According to ML-DFT (r2SCAN), monoclinic BaZrCuAs2SeO8 (space group Cm, #8) has an average electron effective mass of 11.6 m₀.
According to ML-r2SCAN+rVV10, Fm-3m NdSe(100) on R-3c LaAlO3(01-12) (remark: this method failed a lab check) has an interfacial work of separation of 1.10 J/m^2.
According to ML-DFT (r2SCAN), Be-doped Mo at 450 K has a GB segregation free energy of -1.36 eV.
At the ML-DFT (r2SCAN) level, Ca5Al6V10Si3 (space group P3m1) shows a G of 42.3 GPa.
At the ML-DFT (r2SCAN) level, tetragonal V8Mg2PdSb4 (space group I-42m, #121) shows a predicted band-gap energy of 0.00 eV.
According to ML-r2SCAN+U, triclinic Ag3Pd2Sb(SO4)6 (space group P1, #1) has a predicted band-gap energy of 1.07 eV.
At the ML-HSE06 on a learned potential's paths level, barium vacancy migration in orthorhombic Ba3InP3 (space group Pnma, #62) (ion charge: 3, path: the easiest) shows a migration barrier Em of 0.73 eV.
According to ML-DFT-PBEsol, tetragonal Ta3TiN4(100) (space group I4/mmm, #139) has a workfunction of 3.08 eV.
According to ML-r2SCAN+rVV10, the WO2 (100)–Hf (0001) interface (remark: this method failed a lab check) has an interfacial work of separation of 3.49 J/m^2.
According to ML-r2SCAN+rVV10, the MgF2 (110)–La (111) interface (remark: this method failed a lab check) has an interfacial work of separation of 0.85 J/m^2.
At the ML-DFT (r2SCAN) level, monoclinic Sr2CoGe2 (space group C2/m, #12) shows a bare plasma frequency ωpl of 1.42 eV.
According to ML-r2SCAN+rVV10, amorphous SnO2-ZrO2 (molar ratio 82:18) (remark: a learned potential made the glass) has an E of 130 GPa.
According to ML-r2SCAN+rVV10, the Sc-terminated ScB2 (0001)–Sn (100) interface (remark: this method failed a lab check) has an interfacial work of separation of 2.71 J/m^2.
According to ML-r2SCAN+rVV10, monoclinic Mo5H8ON2F4(10-1) (space group C2/c, #15) has a surface energy per unit area of 0.87 J/m^2.
At the ML-DFT (r2SCAN) level, monoclinic KInP2S7 (space group C2, #5) shows a clamped-ion dielectric permittivity ε(∞) of 4.64.
According to ML-r2SCAN+rVV10 with HSE06 band edges, a film of cubic SrF2 (110) on 3R-CuCrO2 (1-102) has a valence-band offset (SrF2 minus CuCrO2) of -4.38 eV.
At the ML-r2SCAN+rVV10 with HSE06 band edges level, the Y2O3 (110)–NiAl (110) interface shows an n-type Schottky barrier height of 2.09 eV.
According to ML-r2SCAN with HSE06's shift, amorphous Ti55Zr45 oxide (remark: a learned potential made the glass; this method failed a lab check) has a predicted optical band gap Eg from the Tauc plot of 4.18 eV.
At the ML-DFT (r2SCAN) level, tetragonal SrCaNi8Sn4 (space group I422, #97) shows a bare plasma frequency ωpl of 3.13 eV.
At the ML-DFT (r2SCAN) level, monoclinic Lu4SiGe7C2N12(11-2) (space group C2, #5) shows an E_vac − E_VBM of 4.62 eV.
According to an ML model of the study of adsorption in HSE06 (starting from r2SCAN's structures), hexagonal IrSn(10-10) (space group P6_3/mmc, #194) has an E_ads(H) from HSE06 of -0.80 eV.
At the ML-DFT (r2SCAN) level, the La_Sn + Sn_La antisite pair in cubic LaNSn3 (space group Pm-3n, #223) (charge: 0) shows a defect formation energy E_form of a closely spaced antisite pair of 1.50 eV.
At the ML-r2SCAN+rVV10 level, monoclinic Rb2SrBaBr6 (space group P2_1/c, #14) shows a predicted band-gap energy of 5.24 eV.
According to ML-DFT (r2SCAN), monoclinic Cu6Zn2Sn (space group C2/m, #12) has a predicted band-gap energy of 0.00 eV.
According to ML-r2SCAN+rVV10 with HSE06 band edges, the body-centered cubic Mo (110)/rhombohedral CuFeO2 (11-20) interface (remark: this method failed a lab check) has an n-type Schottky barrier height of 0.77 eV.
According to ML-DD-RSH-CAM, an arsenic-on-sulfur antisite (AsS) in rhombohedral CdAlAsS (space group R3m, #160) (remark: further charges may be stable) has a trap level Et − Ev (-1/0) of 0.73 eV.
According to ML-DFT (r2SCAN), tetragonal Ba2Sc8Co3Ir5 (space group I4/mmm, #139) has an incompressibility of 51.1 GPa.
At the ML-DFT (r2SCAN) level, rhombohedral Rb2Ba3Sr8Te12 (space group R-3m, #166) (remark: without LO-TO splitting) shows a highest optical phonon frequency at Γ of 149 cm⁻¹.
According to ML-DFT (r2SCAN), a-SiO2/(Ga,Ca)Ox/a-HfO2 (Ga:Ca = 75:25 in the interlayer) (remark: a learned potential made the glass; this method failed a lab check; the HfO2 is largely crystalline) has a ΔVth of -0.215 V.
According to ML-r2SCAN+rVV10, the scheelite ZrGeO4 (001)/monoclinic AlNbO4 (001) interface (remark: this method failed a lab check) has an interfacial work of separation of 1.38 J/m^2.
At the ML-DFT (r2SCAN) level, monoclinic La2Mg3Ni2Zn (space group Cm, #8) shows a bare plasma frequency ωpl of 2.88 eV.
At the ML-DFT (r2SCAN) level, tetragonal Ba2CuReO6(123) (space group I4/m, #87) shows a surface energy per unit area of 0.63 J/m^2.